W4Y (No. 12) was studied in ML-DFT (r2SCAN), where its longitudinal sound speed equals 4.52 km/s.
NaTlUS3 (I4cm) was studied in ML-r2SCAN+rVV10, where its longitudinal sound speed equals 3.14 km/s.
Within ML-DFT (r2SCAN), Ga2Rh3Nb (No. 65) is found to have a longitudinal sound speed of 5.55 km/s.
Within ML-DFT (r2SCAN), In5NiZnBa (No. 44) is found to have a longitudinal sound speed of 3.61 km/s.